Q: What does ML-r2SCAN+U give for Sr2V4B2O13 (P1)?
A: The hole mass is 7.5 m0.